Surrogate-model predictions

{"compound": "m-HfO2", "system": "Be_i-Cu_i complex", "method": "surrogate HSE06", "remark": "shallow levels aren't counted", "location of ε(+4/+3) above the valence band edge [eV]": 1.77}
{"compound": "wurtzite AlN", "system": "Mg on Al's site next to interstitial Fe", "method": "surrogate HSE06", "remark": "shallow levels aren't counted", "(0/-1) level measured from the valence band maximum [eV]": 4.08}
{"compound": "silicon", "system": "substitutional Se on the Si site and the O-on-Si substitution side by side", "method": "surrogate HSE06", "binding energy of the +2 complex [eV]": 2.27}
{"compound": "quartz-type GeO2", "system": "Ta_Ge-Y_Ge pair", "method": "ML-estimated HSE06", "stabilization energy of the pair in Ta_Ge(+1) + Y_Ge(0) → Ta_Ge–Y_Ge(+1) [eV]": 0.56}